Machine-learning estimates, not calculations

Within ML-HSE06, a Cr interstitial next to interstitial Li in alpha-Ge is found to have a binding energy with pair and constituents neutral of 0.41 eV.
Within ML-estimated HSE06, a Li atom occupying an Al site paired with interstitial F in α-Al2O3 is found to have a binding energy (Fermi level at the conduction band's bottom) of -0.47 eV.
Within surrogate HSE06, the N_i defect paired with a single Be interstitial at nearest-neighbour distance in wurtzite ZnO is found to have a pair binding energy at total charge +2 of 0.72 eV.
Within ML-HSE06, a complex of Te on the O site and W at a Zr site in monoclinic ZrO2 is found to have a fixed-charge binding energy (q = +1) of 0.67 eV.
The first-neighbour pair formed by the K_Ga substitutional defect and substitutional C on the N site in wurtzite GaN in P63mc was studied in ML-predicted HSE06, where its binding energy in the neutral charge state equals 1.27 eV.
Within ML-estimated HSE06, the nearest-neighbour pair of the As_Ga substitutional defect and the Si-on-Ga substitution in InGaZnO4 in P2/m (an ordered alloy) is found to have an energy gain upon As_Ga(0) + Si_Ga(+1) → As_Ga–Si_Ga(+1) of 0.18 eV.
A nearest-neighbor pair of a Pt_Si substitution and gold at a silicon site in silicon was studied in surrogate HSE06, where its binding energy associated with Au_Si(0) + Pt_Si(0) → Au_Si–Pt_Si(0) equals 1.48 eV.
N occupying one O site with one Mn atom in an interstitial position as its nearest neighbour in monoclinic HfO2 in P21/c was studied in surrogate HSE06, where its binding energy associated with N_O(-1) + Mn_i(+3) → N_O–Mn_i(+2) equals 1.89 eV.
Within surrogate HSE06, a zinc atom occupying an aluminum site next to interstitial chlorine in zinc-blende AlAs in F-43m is found to have a complex binding energy for total charge 0 of 0.65 eV.
One W atom in place of a host Ge atom and substitutional Li on the Ge site side by side in rutile GeO2 in P42/mnm was studied in ML-estimated HSE06, where its binding energy evaluated at mid-gap equals 3.01 eV.
Within surrogate HSE06, Br on the O sublattice as a nearest neighbour of Zr on the Ga sublattice in β-Ga2O3 is found to have a complex binding energy, Br_O(+1) + Zr_Ga(+1) → Br_O–Zr_Ga(+2) of -0.77 eV.
Ag occupying one Ga site as a nearest neighbour of a single Na interstitial in zinc-blende GaAs was studied in estimated HSE06, where its pair binding energy at total charge -1 equals 0.83 eV.
Within ML-HSE06 hybrid DFT, vanadium at an interstitial site complexed with calcium on the indium site in bixbyite In₂O₃ in Ia3̄, No. 206 is found to have an E_bind for Fermi level at the host's own trapped hole's level (energy released on pairing) of 0.9 eV.
Within surrogate HSE06, the Cl_i defect as a nearest neighbour of Hf at a site normally held by Si in 4H-SiC is found to have a fixed-charge binding energy (q = -1) of 0.62 eV.
Within ML-HSE06, a Ta_Hf substitution beside Cu in place of one Zr atom in Hf0.5Zr0.5O2 in hafnia's polar orthorhombic form, with Hf and Zr in alternate (001) planes is found to have a binding energy (positive if they attract) (between neutral defects) of 4.16 eV.
Within ML-predicted HSE06, Sn on Si's site next to interstitial K in orthorhombic Si2N2O is found to have a binding energy for all-neutral constituents of 1.92 eV.
Y on Sn's site next to Zr on Sn's site in rutile SnO2 in P42/mnm was studied in estimated HSE06, where its binding energy (positive if they attract) (Fermi level at mid-gap) equals 0.19 eV.